1. CoTb6Sb2 (P-62m): ML-r2SCAN (remark: 4f levels left out) estimated energy gap 0.00 eV
2. Ni16Si15CO48 (P1): ML-r²SCAN+U estimated energy gap 3.21 eV
3. Sn3Ni12As (P4/mmm): ML-r2SCAN estimated energy gap 0.00 eV
4. Sn4Pt3U3 (I-43d): ML-r2SCAN estimated energy gap 0.00 eV
5. Pd5AgY2S8 (Pmmm): ML-PBEsol estimated energy gap 0.00 eV
6. Nb3BrKrO4F14 (P3221): ML-r²SCAN+rVV10 estimated energy gap 3.15 eV
7. WSnO5 (Cc): ML-r²SCAN+rVV10 estimated energy gap 2.61 eV
8. Rb2KRhCl6 (P-3m1): ML-r²SCAN+rVV10 estimated energy gap 2.14 eV
9. Ti5B2P2 (Cmce): ML-r2SCAN estimated energy gap 0.00 eV
10. AlRhCaSr (R3m): ML-r²SCAN+rVV10 estimated energy gap 0.00 eV
11. InRu4Hf3 (R-3m): ML-r2SCAN estimated energy gap 0.00 eV
12. N8H8LiRhO12 (Cc): ML-r2SCAN estimated energy gap 2.38 eV